{"compound": "Sc₈Ru₂Ti", "space_group": "Imm2", "method": "ML-DFT (r2SCAN)", "bare plasma frequency ωpl [eV]": 1.58}
{"compound": "Hf₂SnC", "space_group": "P6₃/mmc", "method": "ML-DFT (r2SCAN)", "unscreened plasma frequency ωp from the r²SCAN functional [eV]": 5.29}
{"compound": "La₆Y₆Al₃Zn₃Sn", "space_group": "Cm", "method": "ML-DFT (r2SCAN)", "bare plasma frequency ωpl [eV]": 1.53}
{"compound": "Mg₃Al₃Ga₂Ni₅Pd₆", "space_group": "R-3m", "method": "ML-DFT (r2SCAN)", "bare plasma frequency ωpl [eV]": 4.97}
{"compound": "Y₅Ni₂Ag", "space_group": "I4/mcm", "method": "ML-DFT (r2SCAN)", "bare plasma frequency ωpl [eV]": 2.14}
{"compound": "CoNiPd2", "space_group": "Fm-3m", "method": "ML-DFT (r2SCAN)", "bare plasma frequency ωpl [eV]": 6.49}
{"compound": "SrMg₄Ir₂", "space_group": "C2/m", "method": "ML-DFT (r2SCAN)", "bare plasma frequency ωpl [eV]": 3.72}
{"compound": "Ag₇Zn₅In", "space_group": "Pm-3n", "method": "ML-DFT (r2SCAN)", "bare plasma frequency ωpl [eV]": 5.86}